A fitted model's guesses for known or invented materials (not simulated directly).

When ZnIr6Ta5 (space group P3121) is calculated with ML-r2SCAN, the absorption cross section per unit volume of a small sphere in water from 400 to 700 nm is 8.51 μm²/μm³.
We ran ML-r2SCAN on YPtCuSi2 (space group I-4m2) and found that its absorption cross section per unit volume of a small sphere in water from 400 to 700 nm is 18.3 μm²/μm³.
When Bi2IrBa (space group Cmcm) is calculated with ML-r²SCAN+rVV10, the absorption cross section per unit volume of a small sphere in water from 400 to 700 nm is 18.3 μm²/μm³.
We ran ML-r2SCAN on ZnPd8Y2 (space group P21/m) and found that its absorption cross section per unit volume of a small sphere in water from 400 to 700 nm is 15.2 μm²/μm³.
When Zr3CoC4 (space group R-3m) is calculated with ML-r2SCAN, the absorption cross section per unit volume of a small sphere in water from 400 to 700 nm is 14.5 μm²/μm³.
We ran ML-r2SCAN on Y3Ca3PdRhAg (space group P-6) and found that its absorption cross section per unit volume of a small sphere in water from 400 to 700 nm is 27.2 μm²/μm³.
When Ru5Sc2TmN2O (space group I-4m2) is calculated with ML-r2SCAN, the absorption cross section per unit volume of a small sphere in water from 400 to 700 nm is 13.6 μm²/μm³.
When La3SrBa2S6 (space group P4/mmm) is calculated with ML-r2SCAN, the absorption cross section per unit volume of a small sphere in water from 400 to 700 nm is 8.01 μm²/μm³.